Machine-learning estimates for materials that may not exist (not calculations):

compound, theory, remark, result
F-43m YPtSb(110) on I41/amd ZrSiO4(110), ML-r2SCAN+rVV10 with HSE06 band edges, -, CBO (YPtSb relative to ZrSiO₄) -0.7 eV
cadmium selenide (110) (F4̄3m)/KInTe₂(211) (I4/mcm) heterojunction, ML-r2SCAN+rVV10 with HSE06 band edges, -, CBO (CdSe relative to KInTe₂) -0.5 eV
cadmium selenide (101̄0) (P6₃mc)/CZTS(001) (I4̄) heterojunction, ML-r2SCAN+rVV10 with HSE06 band edges, -, CBO (CdSe relative to Cu₂ZnSnS₄) -0.3 eV
boron nitride (0001) (P6₃/mmc)/silver(III) oxide (110) (Fdd2) heterojunction, ML-r2SCAN+rVV10 with HSE06 band edges, -, CBO (BN relative to Ag₂O₃) 4.2 eV
"P-421m BaTe3(001) on Pm-3m CsPbF3(100), fit 2", ML-r2SCAN+rVV10 with HSE06 band edges, -, CBO (BaTe₃ relative to CsPbF₃) -2.6 eV
Bi₂Al₄O₉(100) (Pbam)/magnesium heptaboride (001) (Imma) heterojunction, ML-r2SCAN+rVV10 with HSE06 band edges, -, CBO (Bi₂Al₄O₉ relative to MgB₇) -0.1 eV
antimony telluride (0001) (R3̄m)/praseodymium(III) oxide (110) (Ia3̄) heterojunction, ML-r2SCAN+rVV10 with HSE06 band edges, 4f levels left out, CBO (Sb₂Te₃ relative to Pr₂O₃) -3.5 eV
lithium arsenide (0001) (P6₃/mmc)/zirconia(111̄) (P2₁/c) heterojunction, ML-r2SCAN+rVV10 with HSE06 band edges, -, CBO (Li₃As relative to ZrO₂) -0.2 eV
zinc telluride (110) (F4̄3m)/copper gallium diselenide (110) (I4̄2d) heterojunction, ML-r2SCAN+rVV10 with HSE06 band edges, -, CBO (ZnTe relative to CuGaSe₂) 0.7 eV
F-43m HfPdSn(100) on P42/mnm TiO2(110), ML-r2SCAN+rVV10 with HSE06 band edges, -, CBO (HfPdSn relative to TiO₂) 0.0 eV
MgPSe₃(0001) (R3̄)/copper zinc germanium selenide (001) (I4̄2m) heterojunction, ML-r2SCAN+rVV10 with HSE06 band edges, -, CBO (MgPSe₃ relative to Cu₂ZnGeSe₄) 0.4 eV
bismuth telluride (0001) (R3̄m)/indium phosphide (110) (F4̄3m) heterojunction, ML-r2SCAN+rVV10 with HSE06 band edges, -, CBO (Bi₂Te₃ relative to InP) -1.2 eV
"BiAlO₃(112̄0) (R3c)/ScAlN₂(010) (Pmc2₁) [wurtzite (10-10)] heterojunction, coincidence cell 2", ML-r2SCAN+rVV10 with HSE06 band edges, -, CBO (BiAlO₃ relative to ScAlN₂) -1.7 eV
Al₅C₃N(0001) (P6₃/mmc)/CsS(010) (Immm) heterojunction, ML-r2SCAN+rVV10 with HSE06 band edges, -, CBO (Al₅C₃N relative to CsS) -0.1 eV
Ca₃Ti₂O₇(100) (Cmc2₁)/BaCu₂Se₂(100) (Pnma) heterojunction, ML-r2SCAN+rVV10 with HSE06 band edges, -, CBO (Ca₃Ti₂O₇ relative to BaCu₂Se₂) 0.0 eV
sodium bromide (100) (Fm3̄m)/silicon diselenide (010) (Ibam) heterojunction, ML-r2SCAN+rVV10 with HSE06 band edges, -, CBO (NaBr relative to SiSe₂) 2.1 eV
copper(I) iodide (110) (F4̄3m)/scandium(III) selenide (001) (Fddd) heterojunction, ML-r2SCAN+rVV10 with HSE06 band edges, -, CBO (CuI relative to Sc₂Se₃) 1.4 eV
Bi₂Al₄O₉(100) (Pbam)/platinum tetrafluoride (010) (Fdd2) heterojunction, ML-r2SCAN+rVV10 with HSE06 band edges, -, CBO (Bi₂Al₄O₉ relative to PtF₄) 1.8 eV
strontium selenide (100) (Fm3̄m)/zinc thioaluminate (100) (Fd3̄m) heterojunction, ML-r2SCAN+rVV10 with HSE06 band edges, -, CBO (SrSe relative to ZnAl₂S₄) 1.1 eV
In₅Cl₉(101̄1) (R3̄c)/Ba₂BiSbO₆(101̄4) (R3̄) heterojunction, ML-r2SCAN+rVV10 with HSE06 band edges, -, CBO (In₅Cl₉ relative to Ba₂BiSbO₆) -0.1 eV
"iridium triphosphide (100) (Im3̄)/gallium arsenide (111)A (F4̄3m) heterojunction, coincidence cell 2", ML-r2SCAN+rVV10 with HSE06 band edges, -, CBO (IrP₃ relative to GaAs) 0.4 eV
BiGaO₃(001) (Pcca)/carbon(111) (Fd3̄m) heterojunction, ML-r2SCAN+rVV10 with HSE06 band edges, -, CBO (BiGaO₃ relative to C) -2.5 eV
aluminum antimonide (111)B (F4̄3m)/beryllium oxide (112̄0) (P6₃mc) heterojunction, ML-r2SCAN+rVV10 with HSE06 band edges, -, CBO (AlSb relative to BeO) -3.1 eV
"F-43m ZnSe(100) on I-42d CdSnP2(110), fit 3", ML-r2SCAN+rVV10 with HSE06 band edges, -, CBO (ZnSe relative to CdSnP₂) 0.7 eV